ArMg6Zn3As6 [Pnma] by ML-r²SCAN+rVV10 -> tensile modulus 81 GPa
C4H5BK2O7 [P212121] by ML-hybrid DFT (HSE06) -> predicted E_g^SOC 6.46 eV